TlRbSiSeS<sub>2</sub> (C2/m, no. 12)
functional: ML-r²SCAN+SOC
r²SCAN energy gap with spin-orbit interaction: 2.37 eV

GaGeRuO<sub>6</sub> (P4<sub>2</sub>nm, no. 102)
functional: ML-r²SCAN+SOC
r²SCAN energy gap with spin-orbit interaction: 0.67 eV

Sr2ScGaTe5 (Cmc21)
functional: ML-r²SCAN+SOC
r²SCAN energy gap with spin-orbit interaction: 0.68 eV

HAlMo<sub>2</sub>O<sub>8</sub> (P-1, no. 2)
functional: ML-r²SCAN+SOC
r²SCAN energy gap with spin-orbit interaction: 3.63 eV

titanium pyroarsenate (TiAs<sub>2</sub>O<sub>7</sub>) (P2<sub>1</sub>/c, no. 14)
functional: ML-r²SCAN+SOC
r²SCAN energy gap with spin-orbit interaction: 3.49 eV

AcYNa<sub>2</sub>Se<sub>4</sub> (P2/m, no. 10)
functional: ML-r²SCAN+SOC
r²SCAN energy gap with spin-orbit interaction: 2.30 eV

FrCsBr2 (R-3m)
functional: ML-r²SCAN+SOC
r²SCAN energy gap with spin-orbit interaction: 4.55 eV

ordered K₀.₈₇₅Rb₀.₁₂₅YO₂ (No. 137)
functional: ML-r²SCAN+SOC
r²SCAN energy gap with spin-orbit interaction: 3.59 eV

Li6Tl3SbP2S12 (I222)
functional: ML-r²SCAN+SOC
r²SCAN energy gap with spin-orbit interaction: 2.02 eV

HfZr7O16 (P1)
functional: ML-r²SCAN+SOC
r²SCAN energy gap with spin-orbit interaction: 4.44 eV

PdY<sub>2</sub>CaO<sub>6</sub> (P2<sub>1</sub>/c, no. 14)
functional: ML-r²SCAN+SOC
r²SCAN energy gap with spin-orbit interaction: 2.22 eV

KH<sub>2</sub>Cl<sub>3</sub>O<sub>9</sub> (P1, no. 1)
functional: ML-r²SCAN+SOC
r²SCAN energy gap with spin-orbit interaction: 5.71 eV